compound	space group	theory	result
triclinic GaGeH3CO3(0 0 1)	P-1	ML-r²SCAN	surface energy 0.19 J m⁻²
Ga2Se3(010) (Cc) grown on CdZnTe2(100) (P-4m2) [zincblende (110)], fit 2	-	ML-r2SCAN+rVV10 with HSE06 band edges	VBO (film relative to the substrate) -0.46 eV